Predictions of a model fitted to DFT for materials that may not exist

ML-r²SCAN+rVV10 run on Au6IrLaSe in #206 finished: Young modulus = 63 GPa
ML-r²SCAN+rVV10 run on PAt5 in #12 finished: Young modulus = 16.8 GPa
ML-r²SCAN run on Al2Be9SiC7 in #160 finished: Young modulus = 411 GPa
ML-r²SCAN run on YInO3 in #161 finished: Young modulus = 167 GPa
ML-r²SCAN run on MnTi3P2 in R-3m finished: Young modulus = 218 GPa
ML-r²SCAN+U+rVV10 run on GaNaO2 in #166 finished: Young modulus = 215 GPa
ML-GGA-PBEsol run on U2OsMo in #174 finished: Young modulus = 191 GPa
ML-r²SCAN run on AgNi6Zn5AlNa4 in #36 finished: Young modulus = 66 GPa
ML-DFT-LDA run on LaCo9Al2 in I41/amd finished: Young modulus = 156 GPa
ML-r²SCAN run on NbTiGe in #139 finished: Young modulus = 160 GPa
ML-r²SCAN run on Bi2Sc2CaO in #123 finished: Young modulus = 77 GPa
ML-r²SCAN run on NaCo2S4 in P-3m1 finished: Young modulus = 65 GPa
ML-r²SCAN run on ZnIn3Ag12Ir5Au2 in P4mm finished: Young modulus = 116 GPa
ML-r²SCAN run on PtCsFrSb2 in #63 finished: Young modulus = 20.4 GPa
ML-r²SCAN+rVV10 run on Mg4Se3S in P-43m finished: Young modulus = 48.5 GPa
ML-r²SCAN run on In2YCa in #38 finished: Young modulus = 76 GPa
ML-r²SCAN+rVV10 run on Pd2Gd2O7 pyrochlore finished: Young modulus = 249 GPa
ML-r²SCAN+rVV10 run on Nb2NiTe4 in P-3m1 finished: Young modulus = 71 GPa
ML-r²SCAN run on SbRh2Ir3 in #187 finished: Young modulus = 299 GPa
ML-r²SCAN run on InBaLiS3 in #15 finished: Young modulus = 50 GPa
ML-r²SCAN run on AuRu2Pd10Ni7Zr8 in #139 finished: Young modulus = 205 GPa
ML-r²SCAN+U run on VNiFe14O16 in #123 finished: Young modulus = 196 GPa
ML-r²SCAN run on Ba3MnIn2ReIr4 in P1 finished: Young modulus = 61 GPa
ML-r²SCAN run on Tc2MoV in #225 finished: Young modulus = 326 GPa
ML-r²SCAN+rVV10 run on SiSn7S16 in #14 finished: Young modulus = 52 GPa
ML-r²SCAN+rVV10 run on Y5KS8 in #12 finished: Young modulus = 60 GPa
ML-r²SCAN run on PtMg2Na in #225 finished: Young modulus = 61 GPa
ML-r²SCAN run on Sn4NiIr3 in #123 finished: Young modulus = 160 GPa
ML-r²SCAN run on Ho6CO3S2 in #12 finished: Young modulus = 207 GPa
ML-r²SCAN run on LiSbS in Pmn21 finished: Young modulus = 39.7 GPa
ML-r²SCAN run on Au6ZrSc5 in #71 finished: Young modulus = 99 GPa
ML-r²SCAN run on TlIr5P in #123 finished: Young modulus = 246 GPa